{"compound": "rhombohedral Y2Co2Zn15", "space_group": "R-3m", "method": "ML-r²SCAN", "bare plasma frequency ωpl [eV]": 2.9}
{"compound": "orthorhombic Hf2CoNi", "space_group": "Amm2", "method": "ML-r²SCAN", "bare plasma frequency ωpl [eV]": 3.4}
{"compound": "SnZnTa2", "space_group": "R-3m", "method": "ML-r2SCAN+rVV10, from the Fermi surface", "average plasma frequency ωp [eV]": 4.1}
{"compound": "hexagonal La2Ti3Zn3Ge3", "space_group": "P-62m", "method": "ML-r²SCAN", "bare plasma frequency ωpl [eV]": 1.6}